Neural-network predictions for known or invented materials (not simulated directly)

## RbLiCrO₄ (rubidium lithium chromium oxide) (P31c), (112̄0) facet, from the bulk band edges
ML-HSE06 hybrid DFT results
IP: 8.32 eV

## Ba7LaW8N24 (P1), (111) surface
ML-r2SCAN meta-GGA results
surface energy: 0.74 J/m2